Approximate values: calculated results with some random noise added.

If you need the unrelaxed work of adhesion for amorphous HfSiO4 covered by crystalline W3YN4, interfacial oxygen 7 nm⁻² (remark: a learned potential made the glass), approximate DFT (r2SCAN) gives about 2.75 J/m^2.
For a system consisting of ML GeSe on a Td-WTe2 electrode, the approximate r2SCAN+rVV10 rigid work of separation is about 0.2 J/m^2.
Estimated rigid work of separation for monolayer SnS on VSe2 (approximate r2SCAN+rVV10): 0.54 J/m^2.
For the highest solute-jump saddle-point energy E_sp of vacancy-assisted diffusion of substitutional Ru on Mo sites in bcc Mo, approximate DFT (r2SCAN) yields about 1.3 eV.
Density functional theory with approximate hybrid DFT (HSE06) puts the energy of segregation to the interface from within In0.5Al0.5P for tellurium substituted for phosphorus at the interface of In0.5Al0.5P grown on In0.5Ga0.5P(001) (1.55×10¹⁴/cm²) at about -0.1 eV.
The approximate hybrid DFT (HSE06) result for the trap level E_t − E_v (+1/0) of a pair made of a Zn-on-Ga antisite defect and a missing In atom in monoclinic InGaZnO4 (P2/m, ordered mixed crystal) (remark: Zn_Ga–v_In(+1) can rearrange into a lower defect; the host may rearrange around Zn_Ga–v_In(+1); a lower state of Zn_Ga–v_In(+1) may be missing; Zn_Ga–v_In(0) can rearrange into a lower defect; the host may rearrange around Zn_Ga–v_In(0); Zn_Ga–v_In can rearrange into a lower defect) is about 0.30 eV.
Note on an interfacial C_Ge or C_Si defect in the Si0.75Ge0.25/Si(110) heterostructure (0.6×10¹⁴/cm²) (remark: the alloy is an ordered stand-in): band offset shift (Si0.75Ge0.25 − Si) with approximate DFT (r2SCAN) is 0.0 eV.
The approximate hybrid DFT (HSE06) data give the E_b for (Ge_Si–H_i)^{-1} formed from Ge_Si^{0} + H_i^{-1} (> 0 is attractive) for a pair made of substitutional Ge on the Si site and a H interstitial defect in α-quartz SiO2 (P3_221) as 0.91 eV.
If you need the trap level E_t − E_v (+2/+1) for Zn on Si's site next to interstitial Si in diamond cubic Si (Fd-3m) (remark: Zn_Si–Si_i(+2) has rearranged away from the named sites; Zn_Si–Si_i(+1) has rearranged away from the named sites), approximate hybrid DFT (HSE06) gives 0.5 eV.
Question: For the interface of Ca0.5Sr0.5HfO3 with Pb0.5Sr0.5HfO3 on a (001) KNbO3 substrate, what is the VBO (Sr0.5Ca0.5HfO3 relative to Sr0.5Pb0.5HfO3) in approximate dielectric-dependent hybrid + SOC? Answer: about -1.23 eV.
Next is Br diffusing interstitially in monoclinic HfO2 (q=+1), where approximate DFT (r2SCAN) puts the ΔE_m for migration in the (1 0 0) plane at about 1.9 eV.
Next is vacancy-assisted diffusion of substitutional S on P sites in zinc-blende GaP (q=+2) (remark: The guest and the vacancy have formal charges of one sign, so they may repel, and be kept together only by the definition), where approximate hybrid DFT (HSE06) puts the highest solute-jump saddle-point energy E_sp at 1.5 eV.
Estimated trap level E_t − E_v (-2/-3) for a pair made of substitutional Al on the Ga site and a missing Ga atom in monoclinic InGaZnO4 (P2/m, ordered mixed crystal) (remark: Al_Ga–v_Ga can rearrange into a lower defect) (approximate hybrid DFT (HSE06)): 1.50 eV.
